According to ML-r2SCAN meta-GGA, crystalline Ti3ScN4 on a-HfO2, interfacial oxygen 4.5 nm⁻² (remark: a learned potential made the glass; this method failed a lab check) has an effective gate work function φm,eff of 4.8 eV. At the ML-r²SCAN+rVV10 level, Co(0001) on top of Ta-terminated Ta2B(001) (remark: this method failed a lab check) shows an ideal work of separation of 5.1 J m⁻².